ML-r2SCAN+rVV10 gives glassy La0.48Al0.38Si0.14O1.57 (remark: a learned potential made the glass) a density of 4.81 g cm⁻³.

ML-r2SCAN+rVV10 gives amorphous Sn65Ge17S18 (remark: a learned potential made the glass) an energy of formation of 0.03 eV atom⁻¹.

ML-r2SCAN+rVV10 with HSE06 band edges predicts that a selenium interstitial in As1 Li2 Sb1 Se4 (space group P-1, triclinic) (at the chemical potential limit most favorable to the defect) (remark: further charges may be stable) has a defect formation energy at mid-gap of 1.12 eV.

ML-DFT-r2SCAN predicts that B in an hcp Co matrix (T = 550 K) has a Gibbs free energy of grain boundary segregation of -1.32 eV.

ML-DFT-PBEsol predicts that the (110) face of Dy4 Ga1 S3 (space group Cmmm, orthorhombic) has a γ_surf of 1.29 J m⁻².

ML-DFT-r2SCAN gives I6 Na2 O18 Zr1 (space group Pccm, orthorhombic) an estimated E_gap of 3.64 eV.

ML-HSE06 + spin-orbit coupling gives the InAs0.0625P0.9375/Al0.375Ga0.625Sb heterojunction, coherently strained to (001)-oriented InAs (remark: this method failed a lab check) a conduction band step from InAs0.0625P0.9375 to Al0.375Ga0.625Sb of 0.83 eV.

ML-r2SCAN+rVV10 predicts that I4/mmm Pt2Si(100) on Fm-3m Cu(111), fit 3 (remark: this method failed a lab check) has a work per unit area to separate the interface into two free surfaces of 3.19 J m⁻².

an ML model of a learned potential gives glassy As0.39Ba0.24S0.19Sb0.18 a density of 4.90 g cm⁻³.

ML-DFT-r2SCAN predicts that Eu3 Hf3 Sb4 (space group Pmma, orthorhombic) has an estimated E_gap of 0.00 eV.

ML-r2SCANh predicts that Rb8CdZn15B8O32 (space group I-4) has an E_f of -1.99 eV atom⁻¹.

ML-DFT-r2SCAN predicts that F6 Ni1 Sr2 (space group Immm, orthorhombic) has an effective mass of holes of 17.7 m₀.

ML-r2SCAN+rVV10 gives amorphous La41Si36Zr23 oxynitride with 50% N (remark: a learned potential made the glass) a density of 5.18 g cm⁻³.

ML-DFT-HSE06 predicts that the (10-17) face of Ir1 Li1 O2 (space group R-3m, rhombohedral) (from the bulk band edges) has an ionization potential (IP) of 4.74 eV.

ML-DFT-r2SCAN gives Al2 O6 W1 (space group P42/mnm, tetragonal) an effective mass of holes of 1.62 m₀.

ML-r2SCAN+rVV10 predicts that Ag4 S12 Sc1 Sn4 Y3 (space group P-1, triclinic) has an average LTC at room temperature excluding isotope scattering, from r2SCAN Boltzmann transport calculations of 0.70 W/(m K).

ML-r2SCAN+rVV10 predicts that glassy Ga0.93Si0.07O1.53 (remark: a learned potential made the glass) has a density of 4.99 g cm⁻³.

ML-DFT-r2SCAN gives Al1 C1 Fe1 V1 (space group P-3m1, trigonal) an intrinsic resistivity at 300 K of 31.8 μΩ cm.

ML-r2SCAN+rVV10 with HSE06 band edges predicts that a cubic SrTiO3(100)/tetragonal AgGaS2(101) heterostructure has a valence band step from AgGaS2 to SrTiO3 of -1.68 eV.

ML-DFT-HSE06 predicts that La2 Mn1 Pd9 (space group P4/mbm, tetragonal) has an estimated E_gap of 0.00 eV.

ML-DFT-r2SCAN gives crystalline NbAlN2 in contact with amorphous SiO2 (remark: a learned potential made the glass; this method failed a lab check) an effective work function (EWF) of 3.97 eV.

ML-DFT-r2SCAN predicts that glassy Ti0.67Zn0.33O1.67 (remark: a learned potential made the glass) has a low-frequency dielectric constant of 26.4.

ML-HSE06 on a learned potential's paths gives calcium diffusing interstitially in Ca1 O3 Si1 (space group C2/c, monoclinic) (ion charge: 2, path: the easiest) an E_m of 0.94 eV.

ML-DFT-r2SCAN predicts that Pd and Ti on each other's sites in Pd2 Ti1 (space group Immm, orthorhombic) (charge: 0) has a ΔE for site exchange of a nearby atom pair of 1.01 eV.

ML-DFT-r2SCAN gives PrMn5Al2CoMo (space group Pm) a bulk elastic modulus of 86 GPa.

ML-r2SCAN+rVV10 gives Br6 Ca1 K4 (space group R-3c, rhombohedral) a conduction-band effective mass of 0.38 m₀.

ML-DFT-r2SCAN predicts that Te2As2Pd3Pt3 (space group P-43m) has an E_f of -0.25 eV atom⁻¹.

ML-r2SCAN+rVV10 gives SrO2 (space group C2/m) an effective mass of holes of 2.58 m₀.

ML-r2SCAN+rVV10 predicts that glassy Ge0.5S0.2Se0.19As0.11 (remark: a learned potential made the glass) has an energy of formation of -0.07 eV atom⁻¹.

ML-r2SCAN+rVV10 with HSE06 band edges gives monolayer phosphorene on a Rh(111) electrode (remark: this method failed a lab check) an n-type barrier height of 0.48 eV.

ML-DFT-r2SCAN predicts that Ca1 S5 Zn4 (space group Ibam, orthorhombic) (temp. 300 K) has a lattice thermal conductivity κ_l in the absence of isotopic disorder of 3.9 W/(m K).

ML-r2SCAN+rVV10 predicts that orthorhombic BaCu2Se2(100) covered by hexagonal V2AlC(0001) (remark: this method failed a lab check) has a work per unit area to separate the interface into two free surfaces of 3.21 J m⁻².